Within ML-RPBE, the (100) face of cubic ordered Hf₀.₂₅Ti₀.₇₅C in No. 221 is found to have a DFT-RPBE adsorption energy E_ads of H of -0.52 eV.

The (311) face of cubic Rh₂Lu in No. 227 was studied in ML-RPBE, where its DFT-RPBE adsorption energy E_ads of O equals -1.56 eV.

The (100) surface of Hg3BeTe4 in P-43m was studied in an ML model of the study of adsorption in HSE06+D4 (starting from r²SCAN's structures), where its sulfur adsorption energy E_ads at the HSE06-D4 level equals 0.56 eV.

The (010) surface of Na3IrO4 in Cmmm was studied in ML-RPBE, where its DFT-RPBE adsorption energy E_ads of H equals -0.59 eV.

The (010) surface of AgScZrSe4 in Pm was studied in an ML model of the study of adsorption in HSE06+D4 (starting from r²SCAN's structures), where its energy of adsorption of CO from the D4-corrected HSE06 hybrid functional equals -0.76 eV.

Within an ML model of the study of adsorption in HSE06+D4 (starting from r²SCAN's structures), the (110) surface of Fe2Si4Sn in F-43m is found to have an energy of adsorption of CO from the D4-corrected HSE06 hybrid functional of -1.73 eV.

The (112̄0) face of trigonal Ga₂Ni₂Si in No. 156 was studied in ML-RPBE, where its DFT-RPBE adsorption energy E_ads of O equals 0.12 eV.

The (101̄) face of monoclinic ZrO₂S in No. 11 was studied in an ML model of the study of adsorption in HSE06+D4 (starting from r²SCAN+rVV10's structures), where its hydrogen adsorption energy E_ads at the HSE06-D4 level equals 0.79 eV.